Compound & Symmetry & Theory & Result \\
\hline
BaCa$_{12}$Sc$_{2}$Al$_{2}$Zn$_{6}$ & P-6m2, hexagonal & ML-r2SCAN & sunlight absorbed by an opaque piece 35.8 % \\
ReC6 & Cmcm & ML-r2SCAN & states at the Fermi level 0.151 per eV per atom \\
Ba4SrAg & P21/m & ML-r2SCAN & density 3.73 g/cm³ \\
Sr2MgIn3 & Fmmm & ML-r2SCAN & colour CIELAB (L*) 81.4 \\